The ML-estimated elastic constant C33 of hexagonal Mn2Mo3S8 (P6_3mc) is 111 GPa at ambient temperature.